{"formula": "NiAl2O4", "sg": "I41/amd", "xc": "ML-HSE06 with spin-orbit coupling where it matters, averaged at 300 K, over all directions", "average hole effective mass (HSE06) [mₑ]": 2.11}